Surrogate-model predictions

We ran ML-r2SCAN+rVV10 on the HfB2(10-11)/Ti2AlC(0001) interface and found that its separation work is 4.2 J/m².
We ran ML-r2SCAN+rVV10 on I4/mcm Mo5Si3(110) on P42/nmc Nb4O5(100) and found that its separation work is 4 J/m².